Estimates, from a fitted model

For each compound: ML-estimated lattice constant a [Å]; ML-estimated volume per atom [Å³/atom]; ML-estimated thermal conductivity [W/(m K)]; ML-estimated bulk modulus [GPa]
Ca0.98As10.872Fe4Sb1.208 [Im-3, No. 204]: 8.36 17.49 2.67 116
CdFe3C [Pm-3m]: 3.854 11.84 10.4 159
NdNi4Ge (neodymium nickel germanide) [P6/mmm, No. 191]: 4.879 14.45 16.2 137
Ti4.896Al0.1792Co0.0768Si2.848 (titanium aluminum cobalt silicide) [P63/mcm, No. 193]: 7.72 15.52 9.9 138
In3SrSi (indium strontium silicide) [I4/mmm, No. 139]: 5.284 26.3 13.9 46.2
Nb2SB0.88C0.12 [P63/mmc, No. 194]: 3.394 13.90 25.5 205
N0.9903Ta0.0097 [Im-3m, No. 229]: 6.65 20.1 1.97 2.97
Ho5Ni2P (holmium nickel phosphide) [I4/mcm, No. 140]: 8.51 22.4 3.06 70
intermetallic Bi0.5Pd0.5Co [Pm-3m, No. 221]: 4.334 15.18 18.9 139
Gd3Au3Sb3.9Ge0.1 [I-43d, No. 220]: 10.14 23.9 1.50 85
intermetallic Li2CsBi [F-43m, No. 216]: 6.44 31.4 1.52 16.4
intermetallic Er3Ni4Sn13 [Pm-3n, No. 223]: 7.19 21.8 19.0 81
Sc4Ga2N (scandium gallium nitride) [Fd-3m, No. 227]: 6.92 17.48 3.90 111
NaLiSeO4 [P31c, No. 159]: 7.15 12.94 1.92 36.4
K3AlV2O8 (potassium aluminum vanadium oxide) [P-3m1, No. 164]: 5.753 14.96 2.20 49.6
CoAsAu [P-62m, No. 189]: 4.774 14.87 8.2 145
intermetallic Lu2Pd2Sn [P4/mbm, No. 127]: 7.67 20.5 20.2 101
KTiI3 (potassium titanium iodide) [P63cm, No. 185]: 9.45 37.1 0.61 14.4
P0.8S0.2O2 [P42/mnm, No. 136]: 9.41 14.31 3.12 24.2
Zr5.024Si2.44Al0.2144Rh0.3216 [P63/mcm, No. 193]: 8.60 19.11 9.2 128
LiMoO6 (lithium molybdenum oxide) [R-3, No. 148]: 6.298 13.49 2.23 23.3
MnCa1.87Pt3.13P [P4/mmm]: 6.204 17.84 10.1 124
ErTlCu [P-62m]: 7.40 20.8 17.8 82
intermetallic Nb0.8W0.2 [Im-3m, No. 229]: 3.359 17.49 56 192